Formula & Functional & Remark & Φ$_{Bn}$ [eV] \\
\hline
CoSi$_{2}$(110) (Fm$\bar{3}$m) on top of AlGaAs$_{2}$(100) (P$\bar{4}$m2) [zincblende (110)] & ML-r²SCAN+rVV10 with HSE06 band edges & this method failed a lab check & 0.78 \\
Pbam Ru5Si3(100) on Pnma LaInO3(001) & ML-r²SCAN+rVV10 with HSE06 band edges & this method failed a lab check & 1.56 \\
P63/mmc Hf(10-10) on P63mc AlN(0001)A, fit 2 & ML-r²SCAN+rVV10 with HSE06 band edges & this method failed a lab check & 2.64 \\
YPt$_{3}$(111) (Pm$\bar{3}$m) on top of Sr$_{3}$V$_{2}$O$_{8}$(0001) (R$\bar{3}$m) & ML-r²SCAN+rVV10 with HSE06 band edges & this method failed a lab check & 0.77 \\
Al(110) (Fm$\bar{3}$m) on top of LaN(100) (Fm$\bar{3}$m) & ML-r²SCAN+rVV10 with HSE06 band edges & this method failed a lab check & -0.56 \\
Be(0001) (P6$_{3}$/mmc) on top of CaB$_{2}$O$_{4}$(001) (Pbcn) & ML-r²SCAN+rVV10 with HSE06 band edges & this method failed a lab check & 3.44 \\
Fd-3m TiW(100) [bcc (100)] on R-3 ZnSnF6(01-12) & ML-r²SCAN+rVV10 with HSE06 band edges & this method failed a lab check & 0.33 \\
La$_{2}$BiO$_{2}$(103) (I4/mmm) on top of MnTe(10$\bar{1}$2) (P6$_{3}$/mmc) & ML-r²SCAN+rVV10 with HSE06 band edges & this method failed a lab check & 0.64 \\
SrTl(110) (Pm$\bar{3}$m) on top of BAs(110) (F$\bar{4}$3m) & ML-r²SCAN+rVV10 with HSE06 band edges & this method failed a lab check & 1.42 \\
V$_{2}$AlC(0001) (P6$_{3}$/mmc) on top of WS$_{2}$(0001) (P6$_{3}$/mmc) & ML-r²SCAN+rVV10 with HSE06 band edges & this method failed a lab check & 0.67 \\
Fe(100) (Im$\bar{3}$m) on top of BP(100) (F$\bar{4}$3m) & ML-r²SCAN+rVV10 with HSE06 band edges & this method failed a lab check & 1.13 \\
Sn(110) (I4$_{1}$/amd) on top of MgS(100) (Fm$\bar{3}$m) & ML-r²SCAN+rVV10 with HSE06 band edges & this method failed a lab check & 2.19 \\